Output of a DFT surrogate for real and hypothetical materials (not first-principles results)

When Ba3Sr6Zn12Sn8Sb4 [I-43m] is calculated with ML-DFT-r2SCAN, the modulus of rigidity (G) is 30.8 GPa.

We ran ML-r2SCAN+U on CoPr2O4 [P2_1/c] and found that its modulus of rigidity (G) is 50 GPa.